Estimates for ideal, clean interfaces

formula & theory & remark & W_sep [J m-2] \\
\hline
MnIr(101)/B₆O(0001) stack & ML-r2SCAN+rVV10 & this method failed a lab check: work of separation & 3.78 \\
CaI₂(0001)/TlBr(110) stack & ML-r2SCAN+rVV10 & - & 0.21 \\
Pm-3m HoHg(110) on R-3c Ti2O3(0001) & ML-r2SCAN+rVV10 & - & 2.46 \\
LaCd(100)/TaB₂(101̄1) stack & ML-r2SCAN+rVV10 & - & 2.57 \\
DyH₂(111)/Nb(110) stack & ML-r2SCAN+rVV10 & - & 2.28 \\
ZrTe₃(001)/BaAgP(0001) stack & ML-r2SCAN+rVV10 & this method failed a lab check: work of separation & 0.8 \\
Mg(101̄1)/SrS₂(001) stack & ML-r2SCAN+rVV10 & this method failed a lab check: work of separation & 2.05 \\
P21/m Ta2Se3(10-1) on P21/c HfO2(10-1) & ML-r2SCAN+rVV10 & this method failed a lab check: work of separation & 0.64 \\
MgSc₂S₄(110)/SrBi₂O₄(100) stack & ML-r2SCAN+rVV10 & - & 0.53 \\
C2/c Cu6Sn5(110) on P4/mbm YB4(110) & ML-r2SCAN+rVV10 & - & 2.59 \\
Rb₂Se₃(010)/LaRhO₃(100) stack & ML-r2SCAN+rVV10 & - & 0.73 \\
Y₃Ge₅(010)/ZnAs₂(100) stack & ML-r2SCAN+rVV10 & this method failed a lab check: work of separation & 1.1 \\
Pbcn CaB2O4(001) on P-3m1 CaMg2Bi2(0001) & ML-r2SCAN+rVV10 & - & 0.57 \\
HoAs(100)/MnPt(101) stack & ML-r2SCAN+rVV10 & - & 2.18 \\
P63/mmc La(0001) on F-43m BeSe(110) & ML-r2SCAN+rVV10 & this method failed a lab check: work of separation & 1.29 \\
Pt(111)/Pb(111) stack & ML-r2SCAN+rVV10 & - & 2.97 \\
Cmcm Hf3AlN(001) on C2/c Pd5B2(100) & ML-r2SCAN+rVV10 & - & 3.88 \\
P63/m Nb3Te4(10-10) on Fd-3m YRh2(110) & ML-r2SCAN+rVV10 & - & 2.27 \\
Au(111)/Be(0001) stack & ML-r2SCAN+rVV10 & - & 2.82 \\
K₂PtCl₆(111)/SrZnO₂(001) stack & ML-r2SCAN+rVV10 & - & 0.82 \\
WN(101̄2)/Ti₄O₅(001) stack & ML-r2SCAN+rVV10 & - & 3.72 \\
La(001)/HfO₂(001) (tetragonal zirconia type) stack & ML-r2SCAN+rVV10 & this method failed a lab check: a work of adhesion's change between two substrates & 1.64 \\
MoGe₂(001)/GdVO₄(110) stack & ML-r2SCAN+rVV10 & this method failed a lab check: work of separation & 1.25 \\
Ag(110)/orthorhombic SrZrO₃(001) stack & ML-r2SCAN+rVV10 & this method failed a lab check: work of separation & 0.97 \\
V₂MoO₈(010)/PbS(110) stack & ML-r2SCAN+rVV10 & - & 0.85 \\
cubic NbN(100)/NbPd₃(001) stack & ML-r2SCAN+rVV10 & - & 2.97 \\
MnAs(101̄0)/Ag₂O(110) stack & ML-r2SCAN+rVV10 & this method failed a lab check: work of separation & 1.71 \\
Nb₅Se₄(100)/NdTe(100) stack & ML-r2SCAN+rVV10 & - & 0.52 \\
NiAl(111)/HfTe₂(0001) stack & ML-r2SCAN+rVV10 & - & 1.46 \\
PdCu₃(111)/HfSe₃(001) stack & ML-r2SCAN+rVV10 & this method failed a lab check: work of separation & 1.31 \\
P21/c Pd7Se2(10-1) on Pm-3m LaAlO3(100) & ML-r2SCAN+rVV10 & this method failed a lab check: work of separation & 1.45 \\
Bi₂Ru₂O₇(110)/Nb₂Se₃(101̄) stack & ML-r2SCAN+rVV10 & - & 1.28 \\